ML-r²SCAN with spin–orbit coupling predicts that Ru3SeS5 (Pmn21) has a conduction spin splitting of 0.4 meV. ML-r²SCAN with spin–orbit coupling predicts that CsLaGeO4 (I-4) has a conduction spin splitting of 0.0 meV. ML-r²SCAN with spin–orbit coupling gives C12H6Ba2N2O4Zn (Fdd2) a conduction spin splitting of 0.1 meV. ML-r²SCAN with spin–orbit coupling predicts that FrNa12U2AlW2O20 (C2) has a conduction spin splitting of 12.5 meV. ML-r²SCAN with spin–orbit coupling gives Sr5(BO3)3Br (C2221) a conduction spin splitting of 0.0 meV. ML-r²SCAN with spin–orbit coupling predicts that K6CdF8 (R-3) has a conduction spin splitting of 0.0 meV. ML-r²SCAN with spin–orbit coupling gives Mg2GaSbN4 (Pmn21) a conduction spin splitting of 0.0 meV. ML-r²SCAN with spin–orbit coupling gives Rb(NH3)2I (C2/c) a conduction spin splitting of 0.0 meV. ML-r²SCAN with spin–orbit coupling gives MgCdPdS4 (Imma) a conduction spin splitting of 0.0 meV. ML-r²SCAN with spin–orbit coupling predicts that BaSr2SiO5 (I4/mcm) has a conduction spin splitting of 0.0 meV. ML-r²SCAN with spin–orbit coupling predicts that C13H13F2TiCl5 (P-1) has a conduction spin splitting of 0.0 meV. ML-r²SCAN with spin–orbit coupling gives Fr2AgAuBr6 (I4/mmm) a conduction spin splitting of 0.0 meV. ML-r²SCAN with spin–orbit coupling gives Re3H3CuO3 (P21/c) a conduction spin splitting of 0.0 meV. ML-r²SCAN with spin–orbit coupling gives BaNiF5 (C2/c) a conduction spin splitting of 0.0 meV. ML-r²SCAN with spin–orbit coupling gives CsAsSe3 (P21) a conduction spin splitting of 15.0 meV. ML-r²SCAN with spin–orbit coupling predicts that MgCo2S4 (Fd-3m) has a conduction spin splitting of 0.0 meV. ML-r²SCAN with spin–orbit coupling predicts that SrSb2O6 (P-31m) has a conduction spin splitting of 0.0 meV. ML-r²SCAN with spin–orbit coupling predicts that Cs3Na4Tl9S8 (Cc) has a conduction spin splitting of 37.2 meV. ML-r²SCAN with spin–orbit coupling gives Ag2HgTiF8 (P2/m) a conduction spin splitting of 0.0 meV. ML-r²SCAN with spin–orbit coupling gives KLuGeSe3 (P212121) a conduction spin splitting of 9.9 meV. ML-r²SCAN with spin–orbit coupling gives Cs3TiHg2F9 (P-3m1) a conduction spin splitting of 0.0 meV. ML-r²SCAN with spin–orbit coupling gives Sr3Al2F12 (Ia-3d) a conduction spin splitting of 0.0 meV. ML-r²SCAN with spin–orbit coupling predicts that Ba2La3C10 (Cmcm) has a conduction spin splitting of 0.0 meV. ML-r²SCAN with spin–orbit coupling predicts that LiKS (P4/nmm) has a conduction spin splitting of 0.0 meV.